Machine-learning estimates, not calculations

[ML-r2SCAN] hexagonal SiC (P63mc), Ti diffusing interstitially, 4H, singly positive: migration barrier = 2.92 eV